Estimates, from a fitted model

# ML-estimated total thermal conductivity [W/(cm K)]; ML-estimated atomic volume [Å³]
Mg1.42Cd0.58Si = 0.041, 21.2
Fe3S4Cl [P-1] = 0.042, 18.47
HfO5 = 0.031, 13.41
PdNb2S6 = 0.13, 18.96
CsAuF4 = 0.009, 20.1
DyAuO3 = 0.042, 13.48
Al5S12Sm3 = 0.016, 21.0
NaP3CuO9 = 0.028, 12.29
SrGeP2 = 0.054, 23.9
Ta3P0.85Sb0.15 [Pm-3n] = 0.051, 16.40
FeAsSe4 = 0.025, 22.8
Cd0.8Sr0.2F2 = 0.015, 13.51
Gd2.98Pb0.02Fe5O12 [Ia-3d] = 0.048, 12.09
Bi0.96Gd0.04VO4 = 0.018, 13.84
Na0.45Ag0.5Sc0.3Cr0.7Te2 = 0.0060, 25.9
ZnK6Se4 = 0.012, 32.2